Crystal  Space group  Theory  Enthalpy of formation [eV per atom]
triclinic C13H15NO6  P-1, #2  ML-r²SCAN+rVV10  -0.38
hexagonal AlTa2CSe2  P63/mmc, #194  ML-r²SCAN+rVV10  -0.72
rhombohedral Sr24PaV15O64  R3m, #160  ML-r²SCANh  -3.14
rhombohedral Li2Ba8Mn2WTe3O24  R3m, #160  ML-r²SCAN+U  -2.46
cubic Os2HfSi  Fm-3m, #225  ML-r²SCAN+rVV10  -0.52
Sr2Ga2Sb3Au3S14  P21/m  ML-r²SCAN+rVV10  -0.69
triclinic Ti2NiO5  P-1, #2  ML-r²SCAN+rVV10  -2.79
orthorhombic Ce7Sb2As2  Imm2, #44  ML-DFT-r2SCAN  -1.08